Machine-learning estimates, not calculations

crystal  functional  remark  work of separation [J/m²]
Cr(110)/ZnGa2O4(001) (spinel type) interface  surrogate r²SCAN+rVV10  this method failed a lab check: a work of adhesion's change between two substrates  1.9
InOF(100)/AlP(110) interface  surrogate r²SCAN+rVV10  -  1.9
P63/mmc Er(10-10) on Fm-3m ThN(100)  surrogate r²SCAN+rVV10  -  2.3
HfSi(001)/Pd20Te7(11-20) interface  surrogate r²SCAN+rVV10  -  3.3
Os(10-10)/Ir(111) interface  surrogate r²SCAN+rVV10  -  5.8
HfB2(0001)/HfB12(111) interface  surrogate r²SCAN+rVV10  -  9.2
Mo2N(001)/FeGa3(001) interface  surrogate r²SCAN+rVV10  this method failed a lab check: work of separation  3
Pm-3m MgAg(110) on P6/mmm NdGa2(0001)  surrogate r²SCAN+rVV10  -  1.9
Al(100)/ZnSiAs2(110) interface  surrogate r²SCAN+rVV10  this method failed a lab check: work of separation  1.1
Ga(100)/hexagonal BN(0001) interface  surrogate r²SCAN+rVV10  this method failed a lab check: work of separation  0.3
PtTe(0001)/AuSn4(001) interface  surrogate r²SCAN+rVV10  -  0.7
Imm2 Cu2GeTe3(010) on R-3m Sb2Te2Se(0001)  surrogate r²SCAN+rVV10  this method failed a lab check: work of separation  0.2
PtSi(100)/Fe(100) interface  surrogate r²SCAN+rVV10  -  4
Ga(010)/Ti2N(110) (anti-rutile type) interface  surrogate r²SCAN+rVV10  this method has passed no lab check, and failed one on pairs that react  3.3
Pnma TiB(101) on Pmn21 AgCu2PS4(010)  surrogate r²SCAN+rVV10  this method failed a lab check: work of separation  3.3
Ta2B(001)/FePt(001) interface  surrogate r²SCAN+rVV10  -  5.3